# Values estimated by a neural network for possibly hypothetical materials (not first-principles results)

With ML-DFT (r2SCAN), we obtain for a crystalline SrWC₂ gate on a-HfO₂, interfacial oxygen 4.5 nm⁻² (remark: a learned potential made the glass; this method failed a lab check) an effective work function of 3.62 eV.
With ML-r2SCAN with hybrid band edges, we obtain for an a-Zr₀.₈Hf₀.₂O₁.₂₂N₀.₅₂/GaN stack (remark: a learned potential made the glass; this method failed a lab check) an electron barrier of 0.67 eV.
With ML-r2SCAN+rVV10, we obtain for the monoclinic SnKCl₃(010) surface [Pc] a surface energy of 0.21 J/m2.
With ML-r2SCAN with HSE06 band edges, we obtain for a Zn-on-Ge antisite defect in tetragonal ZnGeAs₂ [I4̄2d] (defect formation energy minimized over growth conditions) (remark: further charges may be stable) a formation energy with Fermi level in mid gap of 0.22 eV.
Calculations on Mo₇₈Nb₁₁B₁₁ metallic glass with ML-DFT (r2SCAN) (remark: a learned potential made the glass) yield a density of 9.36 g/cm³.
With ML-r2SCAN+rVV10, we obtain for rhombohedral Ca₂SeS [R3m] a formation energy of -2.19 eV/atom.
Calculations on monolayer HfS2 on Td-WTe2 with ML-r2SCAN+rVV10 with HSE06 band edges (remark: this method failed a lab check) yield an electron barrier of 0.24 eV.
Calculations on Bi incorporated on the Te sublattice in rhombohedral Nd₃K₂CsTe₂O₄ [R3̄m] with an ML model of the study of a defect (r2SCAN+rVV10, against HSE06's band edges) (remark: further charges may be stable) yield a defect's formation energy in mid-gap, under the growth that favours it of 0.64 eV.
With ML-r2SCAN+rVV10 with HSE06 band edges, we obtain for the CaZrO₃(100)/GeAsSe(001) heterointerface a valence offset (film less substrate) of -1.11 eV.
Calculations on H at an interstitial site in rhombohedral TeSe₂ [R3̄m] with ML-r2SCAN+rVV10 with HSE06 band edges (remark: further charges may be stable) yield a transition level above valence band (+1/0) of 0.36 eV.
With ML-r2SCAN+rVV10 with HSE06 band edges, we obtain for ML ZrS₂/HfSiS (remark: this method failed a lab check) an electron barrier of 0.26 eV.
Calculations on V3Te4Se2 [P3m1] with ML-hybrid DFT (HSE06) yield an estimated band gap of 0.00 eV.
Calculations on the orthorhombic Sr₃Ru₂Ge₃(001) surface [Cmcm] with ML-r2SCAN+rVV10 yield a surface energy of 0.77 J/m2.
Calculations on tetragonal Zn₃Au₄RhCa₂ [P4̄m2] with ML-DFT (r2SCAN) yield a formation energy of -0.48 eV/atom.
Calculations on monoclinic TeCu [P2₁/m] with ML-DFT (r2SCAN) yield a formation energy of -0.06 eV/atom.
Calculations on an Al₃Sc(111)/α-cristobalite-type SiO₂(001) stack with ML-r2SCAN+rVV10 with HSE06 band edges yield an electron barrier of 2.74 eV.